## RaPaTe3 [C2/m]
ML-r2SCAN shifted to the HSE06 gap results
predicted E_onset − Eg: 0.153 eV